Rough figures, taken from calculations and perturbed at random

| compound | symmetry | case | method | remark | result |
|---|---|---|---|---|---|
| ferroelectric orthorhombic HfO₂ | - | Si substituting for Hf next to Mg substituting for Hf | approximate HSE | some electrons of Mg_Hf–Si_Hf(-4) may be the host's own; Mg_Hf–Si_Hf(-4) may not be converged | (4-/3-) thermodynamic transition level below the conduction band edge 0.18 eV |
| α-Al₂O₃ | R-3c | Ti substituting for Al next to Ga substituting for Al | approximate HSE | - | (0/+) thermodynamic transition level below the conduction band edge 3.52 eV |
| zinc-blende GaAs | F-43m | Ga on As's site next to Mg on Ga's site | approximate HSE | - | (2-/-) thermodynamic transition level below the conduction band edge 0.1 eV |
| β-Ga2O3 | C2/m | Hf on Ga's site next to Sn on Ga's site | approximate HSE | at or just beyond a band edge in HSE06 | (0/2+) thermodynamic transition level below the conduction band edge -0.11 eV |